Estimated by a model fitted to DFT

zinc-blende GaAs (F-43m), interstitial Cr and a single Ga vacancy on neighbouring sites; ML-estimated HSE06; binding energy, neutral complex from neutral partners: 2.67 eV
diamond cubic Si, defect pair of Mg at a substitutional site and a vanadium interstitial defect; ML-predicted HSE06; association energy ((Mg_Si–vanadiumᵢ)[-1] formed from Mg_Si[-2] + vanadiumᵢ[+1], positive = bound): 1.47 eV
zinc-blende ZnS, nearest-neighbor pair of gallium at a zinc site and gallium at a zinc site; surrogate HSE06; binding energy (positive if they attract) (between neutral defects): 0.93 eV
bulk hexagonal BN, nearest-neighbor pair of a Zn_B substitution and a F atom occupying a N site; estimated HSE06; binding energy of the pair in charge state +1: 4.25 eV
alpha-GaN, Ag at a Ga site paired with a Se atom occupying a N site; surrogate HSE06; binding energy of the complex formed via Ag_Ga(-1) + Se_N(+1) → Ag_Ga–Se_N(0): 1 eV
3C-SiC (F-43m), extra Na atom between lattice sites in the first coordination shell of a single C vacancy; ML-HSE06; reaction energy gain for v_C(0) + Na_i(+1) + e⁻ → v_C–Na_i(0): 1.33 eV
SiGe, ordered as zinc blende (the real alloy is random), N on the Si site paired with a Sn atom occupying a Ge site; surrogate HSE06; neutral complex dissociation energy: 0.45 eV
hafnon, HfSiO4, Ti on Hf's site next to interstitial N; estimated HSE06; binding energy (positive if they attract) (Ti_Hf(-1) + N_i(-1) → Ti_Hf–N_i(-2)): 0.25 eV